# Predictions of a model fitted to DFT for real and hypothetical materials (not first-principles results)

Crystal, Symmetry, Case, Theory, Remark, Result
(101̄) In₈Ga₄As₉P₃ surface, C2/m, from the bulk band edges, ML-r2SCAN, -, ionization energy 5.00 eV
Ba₁₀Ni₅Ta₄O₃₀, R3̄m, "Ta vacancy migration, ion charge: 2, path: the easiest", ML-HSE06 on a learned potential's paths, -, migration energy barrier 2.87 eV
"amorphous Zn–Sn–Lu–O (29.3 at.% Zn, 10.9 at.% Sn, 3.5 at.% Lu and 56.3 at.% O)", -, -, ML-r2SCAN+rVV10, a learned potential made the glass, density ρ 6.38 g/cc
Na2FeBS4, P-3m1, -, ML-r2SCAN+U and HSE06, -, εs 14.4